Surrogate-model predictions

Zn₃P₂ (001) [P4₂/nmc] covered by WC (10-10) [P-6m2] by estimated r2SCAN+rVV10 (remark: this method failed a lab check: work of separation) → ideal work of separation 1.71 J/m²
PrMg₂ (111) [Fd-3m] covered by WN (0001) [P-6m2] by estimated r2SCAN+rVV10 → ideal work of separation 4.28 J/m²
Ta (110)/SnO₂ (110) interface by estimated r2SCAN+rVV10 (remark: this method failed a lab check: a work of adhesion's change between two substrates) → ideal work of separation 3.25 J/m²
Im-3m W(110) on R-3 ZnPtF6(01-12) by estimated r2SCAN+rVV10 (remark: this method failed a lab check: work of separation) → ideal work of separation 1.68 J/m²
GaAs (110) [F-43m] covered by SrHCl (001) [P4/nmm] by estimated r2SCAN+rVV10 → ideal work of separation 0.21 J/m²
TaB₂ (0001) [P6/mmm] covered by LaZn (111) [Pm-3m] by estimated r2SCAN+rVV10 → ideal work of separation 3.5 J/m²
Pm-3m HoRh(110) on P6/mmm YB2(10-10) by estimated r2SCAN+rVV10 → ideal work of separation 3.82 J/m²
TiW (100) [Fd-3m] [bcc (100)] covered by LuRh₂ (111) [Fd-3m] by estimated r2SCAN+rVV10 → ideal work of separation 5 J/m²
BiGaO₃ (100) [Pcca] covered by CrB (111) [Cmcm] by estimated r2SCAN+rVV10 (remark: this method failed a lab check: work of separation) → ideal work of separation 1.72 J/m²
TiPtGe (110) [F-43m] covered by NbN (100) [Fm-3m] by estimated r2SCAN+rVV10 (remark: this method failed a lab check: work of separation) → ideal work of separation 2.35 J/m²
BaS (100) [Fm-3m] covered by Al (111) [Fm-3m] by estimated r2SCAN+rVV10 (remark: this method failed a lab check: work of separation) → ideal work of separation 0.63 J/m²
Si₃Ge (112) [P-4m2] [diamond structure (110)] covered by Ca₃PN (110) [Pm-3m] by estimated r2SCAN+rVV10 → ideal work of separation 1.26 J/m²